{"formula": "Li2BeSe2", "sg": "Ibam", "xc": "ML-r2SCAN meta-GGA", "electronic permittivity by r2SCAN": 4.7}
{"formula": "orthorhombic Mg2AsN3", "sg": "Cmc21, No. 36", "xc": "ML-r2SCAN meta-GGA", "electronic permittivity": 4.4}
{"formula": "orthorhombic VAsO4F", "sg": "Pnma, No. 62", "xc": "ML-HSE06 hybrid DFT", "electronic permittivity": 3.6}
{"formula": "monoclinic Fr6IBr5", "sg": "C2/m, No. 12", "xc": "ML-r2SCAN meta-GGA", "electronic permittivity by r2SCAN": 2.6}
{"formula": "La3AlS6", "sg": "Cmc21", "xc": "ML-r2SCAN meta-GGA", "electronic permittivity": 5.5}
{"formula": "Cl4Ga2S6O25", "sg": "P-3", "xc": "ML-HSE06 hybrid DFT", "electronic permittivity": 2.6}
{"formula": "tetragonal RuZnSbO6", "sg": "P42nm, No. 102", "xc": "ML-r2SCAN meta-GGA", "electronic permittivity": 7.5}
{"formula": "triclinic PbRu6Zr2O18", "sg": "P-1, No. 2", "xc": "ML-r2SCAN meta-GGA", "electronic permittivity by r2SCAN": 11}
{"formula": "trigonal indium sulfide bromide", "sg": "P3m1, No. 156", "xc": "ML-r2SCAN and r2SCAN+rVV10", "electronic permittivity": 4.9}
{"formula": "triclinic ordered NbInCuTe2.5S2.5", "sg": "P-1, No. 2", "xc": "ML-r2SCAN and r2SCAN+rVV10", "electronic permittivity": 11}
{"formula": "monoclinic CsHS2O6F2", "sg": "C2/c, No. 15", "xc": "ML-HSE06 hybrid DFT", "electronic permittivity": 2.1}
{"formula": "rhombohedral TiY2K2O7", "sg": "R-3c, No. 167", "xc": "ML-HSE06 hybrid DFT", "electronic permittivity": 3.2}
{"formula": "orthorhombic ThCdCsPSe2", "sg": "Cmcm, No. 63", "xc": "ML-r2SCAN meta-GGA", "electronic permittivity by r2SCAN": 6.0}
{"formula": "Rb7V9Ga4Pb7O37", "sg": "C2/c", "xc": "ML-r2SCAN meta-GGA", "electronic permittivity": 3.8}
{"formula": "Sr3ScRhO6", "sg": "P21", "xc": "ML-HSE06 hybrid DFT", "electronic permittivity": 4.1}
{"formula": "monoclinic Mg2BaGeTe4", "sg": "Cm, No. 8", "xc": "ML-r2SCAN meta-GGA", "electronic permittivity by r2SCAN": 8}